Estimated by a model fitted to DFT

Calculations on a Gd2BiO2(101)/V2C(110) junction with estimated r2SCAN+rVV10 yield a work of separation of 3 J/m^2.